Si5B2O13 (space group I212121) by ML-r²SCAN → binding energy of the hole polaron 493 meV
cubic magnesium scandium sulfide (MgSc2S4) (space group Fd-3m, #227) by ML-r²SCAN → binding energy of the hole polaron 85 meV
orthorhombic Ca2HgP2 (space group Cmc2_1, #36) by ML-r²SCAN → binding energy of the hole polaron 24.0 meV
triclinic SrYNpBi3ClO10 (space group P-1, #2) by ML-r²SCAN → binding energy of the hole polaron 178 meV
monoclinic magnesium iodate (Mg(IO3)2) (space group P2_1, #4) by ML-r²SCAN → binding energy of the hole polaron 274 meV
trigonal BaSrAg2P2 (space group P-3m1, #164) by ML-r²SCAN+rVV10 and r²SCAN → binding energy of the hole polaron 13.3 meV
Si2TeSe3 (space group Cm) by ML-r²SCAN+rVV10 and r²SCAN → binding energy of the hole polaron 31 meV
GaSbSe (space group Cm) by ML-r²SCAN+rVV10 and r²SCAN → binding energy of the hole polaron 11.2 meV
trigonal CaMg2AsSb (space group P3m1, #156) by ML-r²SCAN → binding energy of the hole polaron 21.5 meV
orthorhombic ScSbS3 (space group Pnma, #62) by ML-r²SCAN+rVV10 and r²SCAN → binding energy of the hole polaron 53 meV
C12H17NO4S (space group P21) by ML-r²SCAN → binding energy of the hole polaron 205 meV
CaTiN2 (space group P4/nmm) by ML-r²SCAN → binding energy of the hole polaron 84 meV
tetragonal Na5(AsO4)Cr (space group P4/nmm, #129) by ML-r²SCAN → binding energy of the hole polaron 256 meV
tetragonal B2AsP (space group P-4m2, #115) by ML-r²SCAN → binding energy of the hole polaron 0.53 meV
monoclinic Ce3MnGaS7 (space group Cc, #9) by ML-r²SCAN+rVV10 and r²SCAN → binding energy of the hole polaron 128 meV
tetragonal K3O(ClO2) (space group I4cm, #108) by ML-r²SCAN → binding energy of the hole polaron 275 meV
orthorhombic K2SnAs2 (space group Ibam, #72) by ML-r²SCAN+rVV10 and r²SCAN → binding energy of the hole polaron 43 meV
monoclinic BaCd7As14I4 (space group C2/c, #15) by ML-r²SCAN → binding energy of the hole polaron 15.1 meV
monoclinic Zn3Te2Se (space group Cc, #9) by ML-r²SCAN+rVV10 and r²SCAN → binding energy of the hole polaron 14.8 meV
monoclinic AuSF (space group P2_1, #4) by ML-r²SCAN → binding energy of the hole polaron 22.8 meV
monoclinic YB3S6 (space group C2, #5) by ML-r²SCAN → binding energy of the hole polaron 66 meV
cubic calcium stannate (CaSnO3) (space group Pm-3m, #221) by ML-r²SCAN → binding energy of the hole polaron 267 meV
hexagonal Mg8BeN6 (space group P6_3/mcm, #193) by ML-r²SCAN → binding energy of the hole polaron 228 meV
Hg5Al2S8 (space group I-4m2) by ML-r²SCAN → binding energy of the hole polaron 48 meV